Machine-learning estimates, not calculations

P63/mmc Mg(10-11) on R-3 SbI3(10-11)
functional: ML-predicted r2SCAN+rVV10
remark: this method failed a lab check: work of separation
W_sep: 1 J m-2

ErMg(100)/MoN(10-10)
functional: ML-predicted r2SCAN+rVV10
W_sep: 3.8 J m-2

V3B4(112)/TaSi2(0001)
functional: ML-predicted r2SCAN+rVV10
W_sep: 4.1 J m-2

Zr3Si(100)/Cu2CdSnS4(001)
functional: ML-predicted r2SCAN+rVV10
remark: this method failed a lab check: work of separation
W_sep: 3 J m-2

Rb2TeCl6(100)/SrY2O4(001)
functional: ML-predicted r2SCAN+rVV10
W_sep: 0.4 J m-2

Cu(111)/LaRh2(111)
functional: ML-predicted r2SCAN+rVV10
W_sep: 2.6 J m-2

I4/mcm Zr2Ni(110) on Im-3m Cs(100)
functional: ML-predicted r2SCAN+rVV10
W_sep: 0.8 J m-2

CuS(0001)/Hf2S(10-10)
functional: ML-predicted r2SCAN+rVV10
W_sep: 2.3 J m-2

ZrO2(100) (polar orthorhombic hafnia type)/Au(111) interface
functional: ML-predicted r2SCAN+rVV10
remark: this method failed a lab check: a work of adhesion's change between two substrates
W_sep: 0.7 J m-2

Cu(111)/tetragonal YSi2(101)
functional: ML-predicted r2SCAN+rVV10
W_sep: 2.4 J m-2

Fm-3m Ac(100) on P21 HfZrO4(001) [ferroelectric hafnia (100)]
functional: ML-predicted r2SCAN+rVV10
remark: this method failed a lab check: work of separation
W_sep: 1.7 J m-2

Fm-3m NdTe(100) on Pnnm PtGe2(010)
functional: ML-predicted r2SCAN+rVV10
W_sep: 1.4 J m-2

MoP(0001)/t-HfO2(101)
functional: ML-predicted r2SCAN+rVV10
remark: this method failed a lab check: work of separation
W_sep: 1.9 J m-2

ZrPtGe(101)/SrCaGe(001)
functional: ML-predicted r2SCAN+rVV10
remark: this method failed a lab check: work of separation
W_sep: 1.8 J m-2

ErMg(110)/SrMg(110)
functional: ML-predicted r2SCAN+rVV10
W_sep: 1.5 J m-2

Cu(111)/Ba2NF(10-14)
functional: ML-predicted r2SCAN+rVV10
remark: this method failed a lab check: work of separation
W_sep: 1.1 J m-2

P63/mmc Ti3Al(0001) on P63/mmc BaAgSb(0001)
functional: ML-predicted r2SCAN+rVV10
remark: this method failed a lab check: work of separation
W_sep: 0.8 J m-2

HoHg(110)/Sr3SnO(110)
functional: ML-predicted r2SCAN+rVV10
W_sep: 1.3 J m-2

Fm-3m Co(111) on Pm-3m VIr3(100)
functional: ML-predicted r2SCAN+rVV10
W_sep: 5.4 J m-2

MoSi2(101)/A15 W(110)
functional: ML-predicted r2SCAN+rVV10
W_sep: 4.8 J m-2

TiW(110) [bcc (110)]/VP(10-10)
functional: ML-predicted r2SCAN+rVV10
W_sep: 4 J m-2

hexagonal Co(10-11)/LaNi2(110)
functional: ML-predicted r2SCAN+rVV10
W_sep: 3.3 J m-2

Mg(10-11)/Cu(111)
functional: ML-predicted r2SCAN+rVV10
W_sep: 2.3 J m-2

IrGe(011)/MgAu(100)
functional: ML-predicted r2SCAN+rVV10
W_sep: 2.5 J m-2

Mo(110) on Ni2B(112) (CuAl2 structure)
functional: ML-predicted r2SCAN+rVV10
remark: this method has passed no lab check, and failed one on pairs that react
W_sep: 4.9 J m-2

Ir(110)/Rb2PtC2(10-10)
functional: ML-predicted r2SCAN+rVV10
remark: this method failed a lab check: work of separation
W_sep: 0.9 J m-2

P-62m TaN(11-20) on Fm-3m LiBr(100)
functional: ML-predicted r2SCAN+rVV10
remark: this method failed a lab check: work of separation
W_sep: 0.3 J m-2

MoSi2(001)/Zr(10-10)
functional: ML-predicted r2SCAN+rVV10
W_sep: 4.3 J m-2

Mg(0001)/CuAu(101)
functional: ML-predicted r2SCAN+rVV10
W_sep: 2.4 J m-2

monoclinic HfO2(10-1)/Ba2ZnN2(001)
functional: ML-predicted r2SCAN+rVV10
W_sep: 1.5 J m-2

HfSi2(010)/Mo2N(100)
functional: ML-predicted r2SCAN+rVV10
W_sep: 3.6 J m-2

Nb3B2(100)/VB2(10-11)
functional: ML-predicted r2SCAN+rVV10
W_sep: 4.1 J m-2